{"compound": "(11-20) GaP surface", "space_group": "P6_3mc", "method": "ML-r2SCAN+rVV10", "ionization potential [eV]": 5.5}
{"compound": "hexagonal InN(10-10)/fcc Cu(100) stack, fit 3", "method": "ML-r2SCAN+rVV10", "remark": "this method failed a lab check", "work of separation [J/m²]": 2.3}
{"compound": "BaMn3S4", "space_group": "Pa-3", "system": "K substitutional on Ba", "method": "ML-r2SCAN+rVV10 with HSE06 band edges", "remark": "further charges may be stable", "transition level above valence band (+1/0) [eV]": 0.3}
{"compound": "Ni2AgZn3", "space_group": "P4/mmm", "method": "ML-r²SCAN", "bulk modulus [GPa]": 140}